{"formula": "Fe(110) on N-ended Ti3AlN(111) (antiperovskite structure)", "xc": "ML-r2SCAN+rVV10", "remark": "this method failed a lab check", "effective work of adhesion min(W_sep, 2γ_metal) [J/m^2]": 3.93}
{"formula": "Co(0001) on Ti-terminated Ti₂GaC(0001)", "xc": "ML-r2SCAN+rVV10", "remark": "this method failed a lab check", "effective work of adhesion min(W_sep, 2γ_metal) [J/m^2]": 4.94}
{"formula": "Cr(110) on ReO3(110) (rhenium trioxide structure)", "xc": "ML-r2SCAN+rVV10", "remark": "this method failed a lab check", "effective work of adhesion min(W_sep, 2γ_metal) [J/m^2]": 2.84}
{"formula": "TiN(001) on TiSi2(111) (C54 structure)", "xc": "ML-r2SCAN+rVV10", "remark": "this method failed a lab check", "effective work of adhesion min(W_sep, 2γ_metal) [J/m^2]": 1.52}
{"formula": "Ga(010) on Zr-ended SrZrO3(101) (orthorhombic perovskite structure)", "xc": "ML-r2SCAN+rVV10", "remark": "this method failed a lab check", "effective work of adhesion min(W_sep, 2γ_metal) [J/m^2]": 1.02}
{"formula": "CuZn(110) on NbB(111)", "xc": "ML-r2SCAN+rVV10", "remark": "this method failed a lab check", "effective work of adhesion min(W_sep, 2γ_metal) [J/m^2]": 3.29}
{"formula": "Al(001) on YSi(010) (CrB structure)", "xc": "ML-r2SCAN+rVV10", "remark": "this method failed a lab check", "effective work of adhesion min(W_sep, 2γ_metal) [J/m^2]": 1.90}
{"formula": "Cr(110) on La2SiO5(−101) (X1 oxyorthosilicate structure)", "xc": "ML-r2SCAN+rVV10", "remark": "this method failed a lab check", "effective work of adhesion min(W_sep, 2γ_metal) [J/m^2]": 1.52}
{"formula": "Ir(001) on NiSi(210)", "xc": "ML-r2SCAN+rVV10", "remark": "this method failed a lab check", "effective work of adhesion min(W_sep, 2γ_metal) [J/m^2]": 4.72}
{"formula": "K(110) on NbN(001)", "xc": "ML-r2SCAN+rVV10", "remark": "this method failed a lab check", "effective work of adhesion min(W_sep, 2γ_metal) [J/m^2]": 0.263}
{"formula": "Pt(001) on Ni2Si(100) (Co2Si structure)", "xc": "ML-r2SCAN+rVV10", "remark": "this method failed a lab check", "effective work of adhesion min(W_sep, 2γ_metal) [J/m^2]": 4.09}
{"formula": "Fe(110) on W₂C(111)", "xc": "ML-r2SCAN+rVV10", "remark": "this method failed a lab check", "effective work of adhesion min(W_sep, 2γ_metal) [J/m^2]": 3.98}
{"formula": "Cr(110) on LaB6(111) (calcium hexaboride structure)", "xc": "ML-r2SCAN+rVV10", "remark": "this method failed a lab check", "effective work of adhesion min(W_sep, 2γ_metal) [J/m^2]": 2.89}
{"formula": "Fe(110) on Al-terminated Ti₂AlN(0001)", "xc": "ML-r2SCAN+rVV10", "remark": "this method failed a lab check", "effective work of adhesion min(W_sep, 2γ_metal) [J/m^2]": 3.94}
{"formula": "Ni(111) on ZrC(001)", "xc": "ML-r2SCAN+rVV10", "remark": "this method failed a lab check", "effective work of adhesion min(W_sep, 2γ_metal) [J/m^2]": 3.15}
{"formula": "Re(0001) on quartz-type SiO₂(0001)", "xc": "ML-r2SCAN+rVV10", "remark": "this method failed a lab check", "effective work of adhesion min(W_sep, 2γ_metal) [J/m^2]": 0.356}
{"formula": "W(110) on Ti-ended PbTiO3(100) (tetragonal perovskite structure)", "xc": "ML-r2SCAN+rVV10", "remark": "this method failed a lab check", "effective work of adhesion min(W_sep, 2γ_metal) [J/m^2]": 2.31}
{"formula": "CuZn(110) on CaTiO₃(100)", "xc": "ML-r2SCAN+rVV10", "remark": "this method failed a lab check", "effective work of adhesion min(W_sep, 2γ_metal) [J/m^2]": 0.81}
{"formula": "TiAl(101) on B-terminated HfB₂(0001)", "xc": "ML-r2SCAN+rVV10", "remark": "this method failed a lab check", "effective work of adhesion min(W_sep, 2γ_metal) [J/m^2]": 4.04}
{"formula": "Be(0001) on LiGaO2(100) (β-NaFeO2 structure)", "xc": "ML-r2SCAN+rVV10", "remark": "this method failed a lab check", "effective work of adhesion min(W_sep, 2γ_metal) [J/m^2]": 1.86}
{"formula": "Tl(0001) on Zr-terminated CaZrO₃(010)", "xc": "ML-r2SCAN+rVV10", "remark": "this method failed a lab check", "effective work of adhesion min(W_sep, 2γ_metal) [J/m^2]": 0.62}
{"formula": "Ni(111) on Pt₂Si(101)", "xc": "ML-r2SCAN+rVV10", "remark": "this method failed a lab check", "effective work of adhesion min(W_sep, 2γ_metal) [J/m^2]": 3.17}
{"formula": "Ce(001) on YPO₄(100)", "xc": "ML-r2SCAN+rVV10", "remark": "this method failed a lab check", "effective work of adhesion min(W_sep, 2γ_metal) [J/m^2]": 1.06}
{"formula": "CuPd(110) on ZrN(001)", "xc": "ML-r2SCAN+rVV10", "remark": "this method failed a lab check", "effective work of adhesion min(W_sep, 2γ_metal) [J/m^2]": 3.03}